Values estimated by a neural network:

Formula & Functional & Remark & Electron barrier [eV] \\
\hline
film of P6/mmm CoSn(20$\bar{2}$1) on P2$_{1}$3 RuSi(100) & ML-r2SCAN+rVV10 with HSE06 band edges & this method failed a lab check & 0.43 \\
film of P$\bar{6}$m2 LiPd(10$\bar{1}$1) on Fm$\bar{3}$m MnS(100) & ML-r2SCAN+rVV10 with HSE06 band edges & this method failed a lab check & 1.26 \\
film of Fd$\bar{3}$m LaRh$_{2}$(100) on P6$_{3}$cm YInO$_{3}$(10$\bar{1}$0) & ML-r2SCAN+rVV10 with HSE06 band edges & this method failed a lab check & 0.22 \\
film of Pm$\bar{3}$m ThRh$_{3}$(100) on Pna2$_{1}$ MgSiN$_{2}$(010) & ML-r2SCAN+rVV10 with HSE06 band edges & this method failed a lab check & 3.22 \\
film of Pm$\bar{3}$m Pd$_{3}$Sn(100) on P$\bar{3}$m1 MgBe$_{2}$N$_{2}$(10$\bar{1}$1) & ML-r2SCAN+rVV10 with HSE06 band edges & this method failed a lab check & 3.96 \\
P63/mmc Ti(0001) on Pnma SnS(100) & ML-r2SCAN+rVV10 with HSE06 band edges & this method failed a lab check & 0.29 \\
film of P6$_{3}$/mmc Hf(0001) on P2$_{1}$2$_{1}$2$_{1}$ Ag$_{2}$GeO$_{3}$(011) & ML-r2SCAN+rVV10 with HSE06 band edges & this method failed a lab check & -0.15 \\
film of Pnma Co$_{2}$Si(100) on Cm B$_{4}$C(010) & ML-r2SCAN+rVV10 with HSE06 band edges & this method failed a lab check & 2.47 \\
film of Fd$\bar{3}$m Pd$_{13}$Te$_{3}$(100) on Cc Cu$_{2}$SiSe$_{3}$(010) & ML-r2SCAN+rVV10 with HSE06 band edges & this method failed a lab check & 0.69 \\
film of P6$_{3}$/mcm Ti$_{5}$Si$_{3}$(10$\bar{1}$0) on C2/m AlNbO$_{4}$(110) & ML-r2SCAN+rVV10 with HSE06 band edges & this method failed a lab check & 0.59 \\
film of Fm$\bar{3}$m ThN(111) on F$\bar{4}$3m NbFeSb(110) & ML-r2SCAN+rVV10 with HSE06 band edges & this method failed a lab check & 0.58 \\
film of Fm$\bar{3}$m TiN(100) on P4$_{2}$/nmc HfO$_{2}$(001) & ML-r2SCAN+rVV10 with HSE06 band edges & this method failed a lab check & 1.24 \\